Estimates, from a fitted model

# ML-estimated band gap [eV]; ML-estimated static dielectric constant
Cd0.85Hg0.15Cl2, 5.2, 8.4
Na2Si2Cd3S8, 3.2, 9.2
InCl3, 5.1, 6.4
Fd-3m Pr2Os2O7, 0.05, 17.6
AlCuSnS4, 1.5, 12.3
MnAg0.2Cu0.8P2Se6, 1.5, 11.4
Fm-3m Na0.75Cs2.25Sb, 1.0, 13.4
GaBi3CuSe7, 0.8, 31.6
WCu2O5, 2.3, 11.2
Cs0.01Rb0.99Br, 7.1, 4.72
KBa0.15Sr0.85CO3F, 6.3, 11.2
ZnPdP2O7, 2.5, 7.0
CaTlXe2F7, 3.7, 6.5
BaTiN1.9O0.1, 1.6, 26.5
Pnma Ge0.22Sn0.78O, 1.6, 16.2
Lu0.95Ho0.05VO4, 3.8, 10.6
Pba2 Gd2Ru0.05Mo2.95O12, 3.6, 9.5
MgBa1.92Sr0.08HgSe4, 2.1, 15.1
C2/c O12Rb2TiW3, 3.3, 24.4
KNi2O6, 0.9, 8.2
F-43m Zn0.97Cu0.03S, 3.4, 8.6
Y3KTi3O11, 3.5, 121
O7Y2Zr2, 4.8, 33.4
Nb2Tl4Te11, 0.57, 27.7
InSbTeSe2, 0.8, 70
RbPr2Ag3Se5, 1.7, 15.5
La3Al0.1In0.9Ge0.5S7, 2.6, 16.8
Rb2ZnGe2.4Sn0.6S8, 2.9, 8.2
Pnma Na2TbAg3Te4, 1.2, 15.1
Ba2MgSe3, 3.1, 12.1
Dy0.06Lu0.94VO4, 3.8, 10.7
I4/mmm BaSr2As2, 1.6, 15.2